VZn2Ge2 (space group P4/nmm) / ML-r²SCAN / absorption of a small sphere in water (400 to 700 nm): 8.7 μm²/μm³
Ca2MgAu3Zn4 (space group #115) / ML-r²SCAN / absorption of a small sphere in water (400 to 700 nm): 28 μm²/μm³
Ca12Zn7Co (space group #36) / ML-r2SCAN+rVV10 / absorption of a small sphere in water (400 to 700 nm): 40 μm²/μm³
Sc4Pd2Ag (space group #166) / ML-r²SCAN / absorption of a small sphere in water (400 to 700 nm): 26 μm²/μm³